Estimates, from a fitted model

For each compound: ML-estimated enthalpy of formation [eV/atom]; ML-estimated melting point T_m [K]; ML-estimated room-temperature thermal conductivity [W/(m K)]
Cs$_2$I$_6$InNa is -1.29 730 0.36